Estimates, from a fitted model

ML-estimated band gap energy [electron-volts]:
Bi2O4Zn, 2.55
Ca3Fe2MoO9, 1.70
BiCsIn2S5, 1.96
O3PrSm, 4.70
Mg2PSb3Si2, 1.47
tellurium disulfide, 1.82
Li0.95Na0.05BaAs, 1.30
MoN3Pr, 1.15
HO5PTm, 7.08
K3La0.95Ce0.05P2O8, 7.47
Sr3CuGa0.8Rh0.2O6, 1.51
La7O15P3Te2Zn3, 2.73
Mg0.4Mn0.6GeN2, 2.72
CuHgP0.95Sb0.05S3, 2.01
Cu2Er2S5, 1.92
IrSO, 1.11
Ag2B2Se6Si, 2.50
Zn0.198Cd0.44Cu1.85SnHg0.462S4.1, 1.09
Ca4Co2S5Te2, 1.02
Cu0.97K0.03TeBr, 1.30
FeO3Te, 2.85
Zn(BiTe2)2, 0.37
Rb1.54Cu2.7Ti5.3O16, 1.87
LaEr5S9, 2.33